an ML model of a dielectric-dependent hybrid + spin-orbit coupling gives KNb0.75Sb0.25O3/YScO3 on KNbO3(001) (remark: this method failed a lab check) a VBM of KNb0.75Sb0.25O3 relative to YScO3 of -0.12 eV. ML-r2SCAN+rVV10 predicts that RuO2(100) (rutile type) with a Fe(110) overlayer (remark: this method failed a lab check) has a separation work of 3.67 J/m2.